Surrogate-model predictions

Within surrogate r2SCAN+rVV10, P4/mmm TiAlN2(110) [rock salt (100)] grown on R-3m KYS2(0001) (remark: this method failed a lab check: work of separation) is found to have a work of separation of 0.11 J/m².

C2/m Pt3Si(11-1) grown on P-3m1 MgO2H2(0001) was studied in surrogate r2SCAN+rVV10 (remark: this method failed a lab check: work of separation), where its work of separation equals 0.49 J/m².

Im-3m W(100) on Pmn21 Te2SO7(110) was studied in surrogate r2SCAN+rVV10 (remark: this method failed a lab check: work of separation), where its work of separation equals 2.62 J/m².

Within surrogate r2SCAN+rVV10, P63/m Nb3S4(10-10) grown on P63/mmc Co(10-11) is found to have a work of separation of 1.86 J/m².

Within surrogate r2SCAN+rVV10, I4/mmm In(110) grown on Pn-3m Ag2O(100) (remark: this method failed a lab check: work of separation) is found to have a work of separation of 1.97 J/m².

Within surrogate r2SCAN+rVV10, I4/mmm Pa(110) on Immm RbO(001) (remark: this method failed a lab check: work of separation) is found to have a work of separation of 0.99 J/m².

P63/mmc MoS2(0001) grown on Fm-3m Rb2Se(111) was studied in surrogate r2SCAN+rVV10, where its work of separation equals 0.26 J/m².

P-6m2 NbN(10-10) grown on Fm-3m SnTe(100) was studied in surrogate r2SCAN+rVV10 (remark: this method failed a lab check: work of separation), where its work of separation equals 0.55 J/m².